Machine-learning estimates, not calculations

According to ML-estimated r2SCAN+rVV10, a c-BN (110)/La₂Hf₂O₇ (110) stack has a separation work of 1.2 J m-2.

At the ML-estimated r2SCAN+rVV10 level, a LaSn₃ (100)/ScAl₃ (100) stack shows a separation work of 1.8 J m-2.

According to ML-estimated r2SCAN+rVV10, a Pd₂Si (10-10)/monoclinic HfO₂ (10-1) stack (remark: this method failed a lab check: work of separation) has a separation work of 1.8 J m-2.

According to ML-estimated r2SCAN+rVV10, I4/mcm Mo2B(211) on Pm-3m CsCl(100) (remark: this method failed a lab check: work of separation) has a separation work of 0.8 J m-2.

According to ML-estimated r2SCAN+rVV10, P63/mcm Zr5Si3(10-10) on P63/mmc Ta2GaC(0001) has a separation work of 4.7 J m-2.

According to ML-estimated r2SCAN+rVV10, an AgCu₂PS₄ (010)/BiCuS₂ (001) stack has a separation work of 0.7 J m-2.

At the ML-estimated r2SCAN+rVV10 level, R-3m Th3N4(0001) on P-1 CaGe2O5(100) shows a separation work of 1.3 J m-2.

At the ML-estimated r2SCAN+rVV10 level, a Pt₂B (0001)/Li₂S (111) stack (remark: this method failed a lab check: work of separation) shows a separation work of 1.2 J m-2.

According to ML-estimated r2SCAN+rVV10, a TmIn₃ (100)/PrOI (001) stack (remark: this method failed a lab check: work of separation) has a separation work of 0.4 J m-2.

According to ML-estimated r2SCAN+rVV10, Co(0001) on LaAlO3(10−10) (rhombohedral perovskite structure) (remark: this method failed a lab check: a work of adhesion's change between two substrates) has an ideal work of separation (W_sep) of 1.2 J m-2.

According to ML-estimated r2SCAN+rVV10, an ErMg (110)/NaCl (100) stack (remark: this method failed a lab check: work of separation) has a separation work of 0.4 J m-2.

According to ML-estimated r2SCAN+rVV10, a Fe (110)/KHoS₂ (10-14) stack (remark: this method failed a lab check: work of separation) has a separation work of 1.5 J m-2.

At the ML-estimated r2SCAN+rVV10 level, Pt (001) on BeO (10−10) (remark: this method failed a lab check: a work of adhesion's change between two substrates) shows an ideal work of separation (W_sep) of 0.9 J m-2.

At the ML-estimated r2SCAN+rVV10 level, a NbIr₃ (110)/BiAlO₃ (11-20) stack (remark: this method failed a lab check: work of separation) shows a separation work of 3.4 J m-2.

According to ML-estimated r2SCAN+rVV10, a CoPt (001)/NbRh₃ (111) stack has a separation work of 4.5 J m-2.

At the ML-estimated r2SCAN+rVV10 level, a ZnTe (111)A/ZnGeO₃ (0001) stack shows a separation work of 0.6 J m-2.